Properties predicted by machine learning for known or invented materials:

formula & space group & theory & interband ε2 (3 eV) \\
\hline
Ag2Pd4La & I4/mmm, #139 & ML-DFT-r2SCAN & 13 \\
Au2Hg5Ag3Ba5 & P-6m2, #187 & ML-DFT-r2SCAN & 5.3 \\
Y2Ni3AlGe4 & P-4m2 & ML-DFT-r2SCAN & 14 \\
NbCa6Si & I4/mmm, #139 & ML-DFT-r2SCAN & 4.9 \\
MgCoTb4 & F-43m, #216 & ML-DFT-r2SCAN & 12 \\
Sc4N & Cmce, #64 & ML-DFT-r2SCAN & 7.7 \\
W4CoZn3Ca2 & P-4m2, #115 & ML-DFT-r2SCAN & 16 \\
HfTi3Ta & P-1 & ML-DFT-r2SCAN & 16 \\
AgCu3Rh2 & P4/mmm, #123 & ML-DFT-r2SCAN & 11 \\
Mg4AgBa2Ge3 & P-4m2, #115 & ML-DFT-r2SCAN & 16 \\
Sn3PdRh4Sc2 & P-4m2, #115 & ML-DFT-r2SCAN & 13 \\
Ba2Pd3Ga9 & Cmcm & ML-DFT-r2SCAN & 15 \\
GaIr2Mg8 & C2/m, #12 & ML-DFT-r2SCAN & 11 \\
Sc6SbTe & Pm-3, #200 & ML-DFT-r2SCAN & 10 \\
TiBa5 & Cm, #8 & ML-DFT-r2SCAN & 4.8 \\
CuInZrTe2Se & Cmcm & ML-r2SCAN+rVV10 & 12 \\